Q: What does ML-r2SCAN meta-GGA give for Zn₂Ge₂Sb₂O₉ (R-3m, rhombohedral) (300 K)?
A: The thermal diffusivity due to phonons is 1.15 mm²/s.

Q: What does ML-r2SCAN meta-GGA give for MgSnF₆ (C2/c, monoclinic) (300 K)?
A: The thermal diffusivity due to phonons is 1.56 mm²/s.

Q: What does ML-r2SCAN meta-GGA give for Na2Be(C2O4)2 (Pnma) (at 300 K)?
A: The thermal diffusivity due to phonons is 0.72 mm²/s.

Task: estimate the ML-r²SCAN+U result for V₂O₅ (P4/nmm, tetragonal) (300 K).
Answer: thermal diffusivity due to phonons 2.37 mm²/s

Task: estimate the ML-r²SCAN+U result for MgTiTeO6 (P-31c) (at 300 K).
Answer: thermal diffusivity due to phonons 2.59 mm²/s

Q: What does ML-r2SCAN meta-GGA give for RbAlO₂ (Pbca, orthorhombic) (300 K)?
A: The thermal diffusivity due to phonons is 0.80 mm²/s.

Q: What does ML-r²SCAN+U give for Ba2Fe(SO3)3 (P-1) (at 300 K)?
A: The thermal diffusivity due to phonons is 0.57 mm²/s.

Task: estimate the ML-r2SCAN meta-GGA result for Sr₂Si₇O₁₆ (R-3, rhombohedral) (300 K).
Answer: thermal diffusivity due to phonons 1.55 mm²/s